# Neural-network predictions for real and hypothetical materials (not simulated directly)

monoclinic double perovskite Sr₂CaMoO₆, carbon replacing oxygen (CO), in the growth environment that most promotes this defect / ML-r²SCAN with HSE06 band edges (remark: further charges may be stable) / formation energy (EF = Eg/2): 2.01 eV
a-(SiO₂)₀.₈₁₇(K₂O)₀.₁₃₆(B₂O₃)₀.₀₄₇ / ML-r2SCAN (remark: a learned potential made the glass) / static k value: 5.10
Ga₂Sb₂Te₅ (0001) in P3̄m1, no. 164 / ML-rev-vdW-DF2 / workfunction: 4.81 eV
Ga2V2O7 in Fd-3m / ML-r²SCAN+U, with HSE06's ε∞ / static k value: 142
Bi₃OBr (21̄1̄3) in R3̄, no. 148 / ML-r2SCAN / surface energy σ: 0.16 J/m2
Ni₃W/amorphous ZrO₂ interface / ML-r2SCAN (remark: a learned potential made the glass) / unrelaxed interfacial separation energy per unit area: 2.05 J/m2
C12H21N2NaS in P-1 / ML-r²SCAN+rVV10 / bulk modulus K: 11.4 GPa
YAs/BP(110) interface / ML-r2SCAN / γ_int: 1.76 J/m2
Al0.5625Ga0.4375As0.9375P0.0625/In0.1875Ga0.8125As0.4375P0.5625 on GaAs(001) / ML-HSE06 + SOC (remark: this method failed a lab check) / valence band discontinuity ΔEv (positive if higher in Al₀.₅₆₂₅Ga₀.₄₃₇₅As₀.₉₃₇₅P₀.₀₆₂₅): -0.13 eV
MgMn6Be2F18 in C2/m / ML-r²SCAN+U / bulk modulus K: 80 GPa
Pb₃₁FeSe₃₂ in Pm3̄m, no. 221, selenium antisite on the iron site (SeFe) / ML-r²SCAN with HSE06 band edges (remark: further charges may be stable) / E(−/0) - E_VBM: 0.30 eV
Mg₂ZrO₄ in Imma, no. 74 / ML-r2SCAN / κL (avg., isotopically pure, 300 K, r2SCAN-BTE): 15.8 W/mK
C₁₂H₁₃NO₃S in P2₁, no. 4 / ML-r2SCAN / static k value: 3.74
V₂InB₃ in Cmmm, no. 65 / ML-r2SCAN / estimated energy band gap: 0.00 eV
MgBaSe₂ (001) in P4̄m2, no. 115, from the bulk band edges / ML-r²SCAN+rVV10 / IP: 4.52 eV
BaCd (100) in Pm3̄m, no. 221 / ML-r2SCAN / workfunction: 3.12 eV
a-(La₂O₃)₀.₃₇₃(Al₂O₃)₀.₂₁₄(SiO₂)₀.₂₃₈(GeO₂)₀.₁₇₅ / ML-r²SCAN+rVV10 (remark: a learned potential made the glass) / mass density ρm: 4.88 g/cc
V₄Ge₂CPd in P6/mmm, no. 191 / ML-r2SCAN / bare plasma frequency ωpl: 2.97 eV
Zr₅Nb₂ (110) in I4/mmm, no. 139 / ML-r2SCAN / workfunction: 4.20 eV
LuAsS₄ in P1̄, no. 2, sulfur vacancy defect (VS) / ML-r²SCAN+rVV10 with HSE06 band edges (remark: further charges may be stable) / E(−/0) - E_VBM: 2.23 eV
Ca₂SiO₄ in Cm, no. 8 / ML-r²SCAN+rVV10 / mh: 4.5 mₑ
La2Pt6Si in P-3m1 / ML-r2SCAN / bulk modulus K: 160 GPa
TbCuIn₂ in Pmma, no. 51 / ML-r²SCAN, quasi-harmonic to first order / mean linear thermal expansion coefficient at 300 K from r2SCAN: 16.0 10⁻⁶/K
a-(SiO₂)₀.₈₁(TiO₂)₀.₁₄(MgO)₀.₀₅ / ML-HSE06 (remark: a learned potential made the glass) / estimated band gap (tail states included): 4.68 eV
Cu₅Si₂O₈ in P1̄, no. 2 / ML-r²SCAN+U / estimated energy band gap: 0.67 eV
La₃YZr₁₂AgPd₂Se₂₈ (211) in P4₂/mmc, no. 131 / ML-RPBE / ΔE_Cl (RPBE): -1.56 eV
Ga₈Si in C2/m, no. 12, neutral gallium vacancy defect (VGa), at the Ga-rich extreme / ML-LDA / defect formation energy: 0.30 eV
Fr₅Se₂Br in I4/mcm, no. 140 / ML-r²SCAN+rVV10 / modulus of rigidity (G): 5.9 GPa
AgZnGaSe₃ in Cm, no. 8 / ML-r2SCAN / mh: 0.60 mₑ
C₉H₉Cl₂NO in P3̄, no. 147 / ML-r²SCAN+rVV10 / mh: 9.1 mₑ
Sc₂AgIn₂ in P4/mbm, no. 127 / ML-r²SCAN+rVV10 / modulus of rigidity (G): 38.4 GPa
Rb₂Cr₂O₇ in P1̄, no. 2 / ML-r2SCAN / high-frequency dielectric constant ε∞ (r2SCAN): 2.79